Surrogate-model predictions

ML-predicted hybrid DFT (HSE06) run on m-HfO₂, (S_O–Y_Hf) defect complex finished: E_bind (energy cost of separating the pair) for (S_O–Y_Hf)••• from S_O•••• + Y_Hf′ = 1.22 eV
surrogate DFT (r2SCAN) run on SiC in P6₃mc, hexagonal, vacancy-assisted diffusion of substitutional Ca on Si sites, 4H, 2+ charge state finished: migration barrier = 4.92 eV